Approximate values from a learned model (not calculations)

[ML-r2SCAN+rVV10] Ir in Cmce, dilute Ti solute: heat of solution ΔH_sol from the pure element = -2.71 eV
[ML-r2SCAN meta-GGA] triclinic Mn₃MoS₆ in P1̄, no. 2: bulk elastic modulus = 56 GPa